Estimated by a model fitted to DFT

estimated HSE06 run on monoclinic HfO2, Sc on Hf's site next to Ta on Hf's site finished: energy gain upon Sc_Hf(-1) + Ta_Hf(-1) → Sc_Hf–Ta_Hf(-2) = -0.15 eV
ML-estimated HSE06 run on fluorite CeO2, nearest-neighbour configuration of substitutional Ni on the Ce site and the Cu-on-Ce substitution (remark: shallow levels aren't counted) finished: transition level above valence band (+1/0) = 0.61 eV
estimated HSE06 run on InGaZnO4 in P2/m, complex of K substituting for Ga and Mg substituting for Zn, an ordered alloy (remark: shallow levels aren't counted) finished: -1/-2 ionization level above the VBM = 1.29 eV
ML-estimated HSE06 run on monoclinic ZrO2 in P21/c, Ba_Zr-H_i pair finished: complex binding energy with E_F at mid-gap = 0.71 eV
ML-estimated HSE06 run on wurtzite GaN, P_N-Ni_i complex finished: binding energy for E_F pinned at the conduction band's bottom = 0.26 eV
estimated HSE06 run on BN in F-43m, Sn_B-Ni_i pair (remark: shallow levels aren't counted) finished: E_C − ε(0/-1) = 1.28 eV
ML-HSE06 run on α-Al2O3, vacant aluminum site beside a vacant aluminum site finished: binding energy of the pair in charge state +1 = 1.28 eV
ML-estimated HSE06 run on monoclinic Ga2O3, nearest-neighbour configuration of a single Fe atom replacing Ga and C on the O sublattice finished: binding energy for all-neutral constituents = 0.02 eV
ML-predicted HSE06 run on zinc-blende GaAs, first-neighbour pair formed by a vacancy on the Ga sublattice and Se substituting for As finished: binding energy (positive if they attract) (Fermi level at mid-gap) = 1.39 eV
estimated HSE06 run on SiGe, ordered as zinc blende (the real alloy is random), Al on Si's site next to Ga on Si's site finished: pair binding energy (Al_Si(-1) + Ga_Si(-1) → Al_Si–Ga_Si(-2)) = -0.31 eV
surrogate HSE06 run on α-CaF2, complex of O substituting for F and substitutional Se on the F sublattice (remark: shallow levels aren't counted) finished: position of the +4/+3 level above the VBM = 0.68 eV
ML-HSE06 run on bixbyite Y2O3, Zn replacing an Y atom beside a S_O substitution finished: binding energy of the complex formed via S_O(0) + Zn_Y(-3) → S_O–Zn_Y(-3) = 1.17 eV
estimated HSE06 run on Y3Al5O12 in Ia-3d, mobile interstitial Cr in charge state +2, garnet finished: rate-limiting migration barrier = 0.85 eV
ML-predicted HSE06 run on orthorhombic Si2N2O, N on the O sublattice and the Zn-on-Si substitution side by side finished: stabilization energy of the pair in N_O(-1) + Zn_Si(-2) → N_O–Zn_Si(-3) = -1.83 eV
ML-HSE06 run on zincite (ZnO), Zn vacancy paired with an extra, interstitial F atom (remark: shallow levels aren't counted) finished: location of ε(+1/0) above the valence band edge = 0.35 eV
ML-r2SCAN run on Co in P63/mmc, F migration by the vacancy mechanism, hcp, on Co's site, paired with a vacancy of Co finished: rate-limiting migration barrier = 0.71 eV